A fitted model's guesses for possibly hypothetical materials (not first-principles results)

We ran an ML model of a dielectric-dependent hybrid with spin–orbit coupling on YAlO3/ScInO3 on a (001) KTa0.25Nb0.75O3 substrate (remark: this method failed a lab check) and found that its valence band step from ScInO3 to YAlO3 is -0.3 eV.
When EuPd2Sb2 in P4/nmm is calculated with ML-r2SCAN, the estimated band gap Eg is 0.0 eV.
We ran ML-r²SCAN+rVV10 on non-crystalline silicon aluminum oxynitride (Si0.94Al0.06O1.177N0.529) (remark: a learned potential made the glass) and found that its modulus of elasticity is 122 GPa.
We ran ML-r2SCAN on a (110) slab of In2PbS3 in Cmc2_1, orthorhombic (from the bulk band edges) and found that its valence band maximum below the vacuum level is 5.3 eV.
We ran ML-r²SCAN+rVV10 on monolayer GeS on Y(0001) and found that its unrelaxed interfacial cleavage energy is 4.8 J/m^2.
We ran ML-r²SCAN+rVV10 with HSE06 band edges on the orthorhombic BaPd(010)/hexagonal GaAs(10-10) contact (remark: this method failed a lab check) and found that its Ec − EF at the interface is 0.7 eV.
We ran ML-r²SCAN+U on the K–V exchange defect in K3VF6 in R3, rhombohedral (charge: 0) and found that its site-exchange energy for two neighboring atoms is 2.5 eV.
When an interstitial Se atom in Ba2Si5N8 in Pmn2_1, orthorhombic is calculated with an ML model of the study of a defect (r²SCAN, against HSE06's band edges) (remark: further charges may be stable), the ΔHf of the defect at EF = E_VBM + Eg/2 in its most favorable growth limit is 6.8 eV.
We ran ML-r2SCAN on Y8Cu9Sb2As7 in Pnma, orthorhombic and found that its modulus of rigidity (G) is 57 GPa.
We ran ML-r²SCAN+rVV10 with HSE06 band edges on the Ru(11-20)/monolayer MoS2 contact (remark: this method failed a lab check) and found that its Ec − EF at the interface is 0.9 eV.
We ran an ML model of a dielectric-dependent hybrid with spin–orbit coupling on Sr0.5Ca0.5TiO3/SrSn0.5Ti0.5O3 on AgNbO3(001) (remark: this method failed a lab check) and found that its conduction band step from Sr0.5Ca0.5TiO3 to SrSn0.5Ti0.5O3 is 1.1 eV.
We ran ML-r2SCAN on non-crystalline silicon strontium yttrium oxynitride (Si0.48Sr0.4Y0.12O1.278N0.174) (remark: a learned potential made the glass) and found that its estimated band gap including tail states is 3.6 eV.